Surrogate-model predictions

surrogate r2SCAN+rVV10 gives CuPd(110) on ZrSiO4(101) (zircon structure) (remark: this method failed a lab check: a work of adhesion's change between two substrates) a W_sep of 1.3 J m-2.
surrogate r2SCAN+rVV10 predicts that the YbPd(111)/ScB2(0001) interface has a W_sep of 4.06 J m-2.
surrogate r2SCAN+rVV10 predicts that the bcc W(100)/Na(100) interface has a W_sep of 1.27 J m-2.
surrogate r2SCAN+rVV10 gives V(110) on BeAl2O4(100) (olivine structure) (remark: this method failed a lab check: a work of adhesion's change between two substrates) a W_sep of 2.1 J m-2.
surrogate r2SCAN+rVV10 predicts that the Ta2Se(001)/ZnGeO3(0001) interface (remark: this method failed a lab check: work of separation) has a W_sep of 0.57 J m-2.
surrogate r2SCAN+rVV10 gives the V3Si(100)/CoSi2(111) interface a W_sep of 4.02 J m-2.
surrogate r2SCAN+rVV10 predicts that the ThN(111)/AlInN2(010) [wurtzite (10-10)] interface (remark: this method failed a lab check: work of separation) has a W_sep of 3.15 J m-2.
surrogate r2SCAN+rVV10 gives the PdCoO2(0001)/CuAl(10-1) interface a W_sep of 4.88 J m-2.
surrogate r2SCAN+rVV10 gives the Pt(110)/Ag2O(110) interface (remark: this method failed a lab check: work of separation) a W_sep of 2.67 J m-2.
surrogate r2SCAN+rVV10 gives Pt3Sn(111) on Ga2O3(11−20) (corundum structure) (remark: this method failed a lab check: a work of adhesion's change between two substrates) a W_sep of 1.32 J m-2.
surrogate r2SCAN+rVV10 predicts that the Ag(100)/LaPb3(110) interface has a W_sep of 1.44 J m-2.
surrogate r2SCAN+rVV10 predicts that the Cu3Au(100)/Sc2Se3(001) interface (remark: this method failed a lab check: work of separation) has a W_sep of 1.34 J m-2.
surrogate r2SCAN+rVV10 predicts that R-3m NaInS2(10-14) on C2/c Bi2Se3O10(100) has a W_sep of 0.38 J m-2.
surrogate r2SCAN+rVV10 gives Al(001) on Co-ended CoSi(111) (FeSi structure) (remark: this method has passed no lab check, and failed one on pairs that react) a W_sep of 2.71 J m-2.
surrogate r2SCAN+rVV10 gives the YGe3(010)/VH2(111) interface a W_sep of 1.97 J m-2.
surrogate r2SCAN+rVV10 predicts that the HoHg(110)/tetragonal YSi2(001) interface has a W_sep of 2.13 J m-2.
surrogate r2SCAN+rVV10 predicts that the TaNi2(001)/Cu2HgSiTe4(001) interface (remark: this method failed a lab check: work of separation) has a W_sep of 1.79 J m-2.
surrogate r2SCAN+rVV10 predicts that Fm-3m Au(111) on Cmcm BaPd(010) has a W_sep of 1.65 J m-2.
surrogate r2SCAN+rVV10 predicts that the YZn(100)/Pd2B(010) interface has a W_sep of 3.42 J m-2.
surrogate r2SCAN+rVV10 predicts that P21/c SrNb2O6(010) on P-4m2 Ga2AsP(100) [zincblende (110)] has a W_sep of 0.61 J m-2.
surrogate r2SCAN+rVV10 predicts that the LaCuOSe(102)/KH(100) interface has a W_sep of 0.55 J m-2.
surrogate r2SCAN+rVV10 gives the Pt2Si(100)/Sn(100) interface a W_sep of 1.88 J m-2.
surrogate r2SCAN+rVV10 gives the PrMg2(100)/MnO(100) interface (remark: this method failed a lab check: work of separation) a W_sep of 1.69 J m-2.
surrogate r2SCAN+rVV10 gives Cmc21 Ca3Ti2O7(100) on P21/m HfSe3(101) a W_sep of 0.48 J m-2.